formula; functional; remark; n-type Schottky barrier height [eV]
GaN (0001̄)/LaH₂ interface; ML-r2SCAN with HSE06 band edges; this method failed a lab check; 0.99
BeTe (110)/TiRh₃ interface; ML-r2SCAN with HSE06 band edges; this method failed a lab check; 1.79
AlGaN₂ (0001̄)/PtSn₄ interface; ML-r2SCAN with HSE06 band edges; this method failed a lab check; 2.26
Ni2In on H-terminated diamond(001); ML-r2SCAN with HSE06 band edges; this method failed a lab check; 4.82
O-terminated diamond (110)/TiRu interface; ML-r2SCAN with HSE06 band edges; this method failed a lab check; 3.45
6H-SiC (0001̄)/Er₂Pt interface; ML-r2SCAN with HSE06 band edges; "this method failed a lab check; 4f levels left out"; 1.53
Ti2Pd on Si(001), with segregated In; ML-r2SCAN with HSE06 band edges; this method failed a lab check; 0.36
6H-SiC (0001)/TaB interface; ML-r2SCAN with HSE06 band edges; this method failed a lab check; 1.07
Si (111)/Hf₅Si₃ interface, with interfacial Au; ML-r2SCAN with HSE06 band edges; this method failed a lab check; 0.48
AuCu on H-terminated diamond(001); ML-r2SCAN with HSE06 band edges; this method failed a lab check; 4.91
BAs (001)/Nb₃Ir interface; ML-r2SCAN with HSE06 band edges; this method failed a lab check; 1.17
CdZnTe₂ (110)/CaMg₂ interface; ML-r2SCAN with HSE06 band edges; this method failed a lab check; 0.13
Cd₂SeTe (001)/Rh₂Si interface; ML-r2SCAN with HSE06 band edges; this method failed a lab check; 0.17
Si (110)/Mg₂Er interface; ML-r2SCAN with HSE06 band edges; "this method failed a lab check; 4f levels left out"; 0.35
Hf4CuSi4 on α-Ga2O3(0001); ML-r2SCAN with HSE06 band edges; this method failed a lab check; 0.08
AlAs (001)/Au₂Ga interface; ML-r2SCAN with HSE06 band edges; this method failed a lab check; 1.09